Estimated by a model fitted to DFT

1. film of A15 Nb3Te(111) on cubic Nb3Ge(111): ML-r2SCAN+rVV10 work of separation 4.6 J m-2
2. film of L21 Co2FeAl(111) on hexagonal Pd2Ge(10-10): ML-r2SCAN+rVV10 work of separation 3.8 J m-2
3. Re(0001) on top of TaN-terminated Ta2N(10−11): ML-r2SCAN+rVV10 (remark: this method has passed no lab check, and failed one on pairs that react) work of separation 3.7 J m-2
4. film of cubic LaPd3(100) on cubic ZrC(100): ML-r2SCAN+rVV10 work of separation 2.9 J m-2
5. film of fcc Pd(100) on cubic Si(111): ML-r2SCAN+rVV10 (remark: this method failed a lab check: work of separation) work of separation 4.1 J m-2
6. P4/mmm MnAl(001) on I4/mcm Ir3Si(001): ML-r2SCAN+rVV10 work of separation 5.2 J m-2
7. Pnnm In4Te3(010) on P4/nmm AcOBr(001): ML-r2SCAN+rVV10 work of separation 0.2 J m-2
8. I4/mmm VNi3(112) on P63/mmc WS2(0001): ML-r2SCAN+rVV10 (remark: this method failed a lab check: work of separation) work of separation 1.1 J m-2
9. R-3m PdCoO2(01-12) on C2/m TiO(20-1): ML-r2SCAN+rVV10 work of separation 3.2 J m-2
10. film of hexagonal V2AlC(0001) on TiSi2(021) (Cmcm): ML-r2SCAN+rVV10 work of separation 4.4 J m-2
11. film of α-Pt2Si(100) on orthorhombic SiSe2(110): ML-r2SCAN+rVV10 (remark: this method failed a lab check: work of separation) work of separation 0.4 J m-2
12. Pt(111) on top of B-terminated MoB2(0001): ML-r2SCAN+rVV10 (remark: this method has passed no lab check, and failed one on pairs that react) work of separation 3.5 J m-2